Estimated by a model fitted to DFT

hexagonal Dy(0001) on top of cubic Nb$_{3}$Ge(111) by surrogate r²SCAN+rVV10 -> ideal work of separation 3.2 J m-2
Fm-3m TiN(100) on Cmcm Zr3AlN(010) by surrogate r²SCAN+rVV10 -> ideal work of separation 2.3 J m-2
hexagonal YbSi$_{2}$(10$\bar{1}$1) on top of tetragonal ZnGeAs$_{2}$(110) by surrogate r²SCAN+rVV10 (remark: this method failed a lab check: work of separation) -> ideal work of separation 1.3 J m-2
Pm-3m CuAu3(100) on I4/mmm Pt2Si(101) by surrogate r²SCAN+rVV10 -> ideal work of separation 2.7 J m-2
Fm-3m Co2MnAl(100) on I4/mmm In(101) by surrogate r²SCAN+rVV10 -> ideal work of separation 2.6 J m-2
cubic TbZn(111) on top of trigonal AlAsO$_{4}$(0001) by surrogate r²SCAN+rVV10 (remark: this method failed a lab check: work of separation) -> ideal work of separation 3.6 J m-2
P63/mmc Ti(10-11) on Pm-3m NdZn(100) by surrogate r²SCAN+rVV10 -> ideal work of separation 3.2 J m-2
tetragonal ZrS(001)/tetragonal Cu2ZnGeS4(001) stack by surrogate r²SCAN+rVV10 (remark: this method failed a lab check: work of separation) -> ideal work of separation 1.1 J m-2